nickel(100)/single-layer tungsten disulfide; ML-r²SCAN+rVV10; energy per unit area to separate the interface into unrelaxed slabs 1.52 J m⁻²
Y2TeS2 (I41md, No. 109), P_Te, under the most favorable growth conditions for the defect; ML-r²SCAN+rVV10 with HSE06 band edges (remark: further charges may be stable); formation energy for EF in the middle of the band gap 1.44 eV
BaPdAm2S5 (I4/mcm, No. 140); ML-r²SCAN; ΔHf -1.72 eV/atom
junction between AlGaAs (Al content 18.75%) and InAlP (In content 62.5%) on a (110) GaAs substrate; ML-HSE06+SOC (remark: this method failed a lab check); conduction band step from the first layer to the second layer 0.04 eV
HfAuB (Cmcm, No. 63); ML-r²SCAN; estimated E_gap 0.00 eV
junction between Hg0.1875Zn0.8125S0.125Te0.875 and In0.25Ga0.75As0.3125Sb0.6875 on a (110) Si0.25Ge0.75 substrate; ML-HSE06+SOC (remark: this method failed a lab check); conduction band step from the first layer to the second layer -0.29 eV
(100) SrMgZn2Bi2 surface (I-42d, No. 122); ML-r²SCAN; surface energy per unit area 0.46 J m⁻²
SrLaTa2O3N3 (P1, No. 1); ML-r²SCAN+rVV10; hole effective mass mp* 1.23 m0
Cu2AuGeS4 (I-42m, No. 121); ML-r²SCAN; bare plasma frequency ωpl 2.50 eV
C12H12N2Te2 (P-1), interstitial Cu, in the growth that favours it most; ML-r²SCAN with HSE06 band edges (remark: further charges may be stable); formation energy for EF in the middle of the band gap 1.38 eV
non-crystalline yttrium tantalum aluminum oxide (Y0.66Ta0.28Al0.06O1.78); ML-r²SCAN+rVV10 (remark: a learned potential made the glass); Young's modulus E 113 GPa
Sr6As9IrPd12Au2 (R3m); ML-r²SCAN; ΔHf -0.76 eV/atom